Estimates, from a fitted model

Columns: ML-estimated average volume per atom [Å³/atom]; ML-estimated thermal conductivity k [W/mK]; ML-estimated bulk modulus [GPa]
MgVH₇C₂NO₃: 9.54, 2.19, 34
Lu3SbO3: 17.57, 1.95, 110
NaRh₀.₃Cr₀.₇S₂: 17.82, 1.82, 62
Cs₂HgC₄O₄: 19.52, 1.14, 22
BH₄P₄O₈NF₈: 12.11, 1.38, 16
Na₃Sm₂AlZn₆P₈: 20.2, 1.87, 58
ZnIH₄FO₃: 12.30, 1.02, 27
HgNiCr₂O₈: 13.28, 2.06, 62
Nd₅Eu₂BrO₉: 17.30, 2.20, 100
YS₀.₀₁Se₀.₉₉F: 21.5, 4.00, 68
CsCa₄Ti₉HO₂₃: 12.17, 1.86, 130
Ba₇Sc₆Ga₂O₁₉ (space group P6₃/mmc): 15.20, 1.92, 120
Y₀.₅₉Yb₀.₄₁PO₄ (space group I4₁/amd): 11.95, 5.8, 140
Yb2Ni: 25.4, 4.00, 42
Bi1.7Sb0.3O3: 16.49, 1.00, 55
HoPdS: 18.73, 12.0, 100
HoGe2Rh3 (space group P6/mmm): 16.34, 21.5, 170
KLiNiPO4F: 12.08, 2.77, 65
Zn₂₃N₆: 14.17, 19.4, 80
MnBaO2: 16.63, 2.36, 80
Y3HfBi5: 27.6, 10.1, 68
Ag₂CoSe₂O₆: 13.66, 0.86, 57
AsSe₂F₆: 17.94, 1.16, 13
N₆O₁₉Zn₄: 11.96, 1.85, 30
Mg₄Cu₂Mn₂C₄O₁₅: 10.39, 2.94, 100
TcPt4: 14.87, 37.9, 270
NaH₅C₃SO₂: 11.12, 1.75, 14
Yb2Dy3Mn8Ge8: 17.90, 2.40, 90
Cs3CrTe2O8: 18.75, 1.13, 37
Cs₂RbFeF₆: 19.51, 1.18, 34
Ni₈Bi₈SeI (space group P4): 21.4, 8.8, 60
Si₉H₁₀O₂S: 15.59, 3.56, 15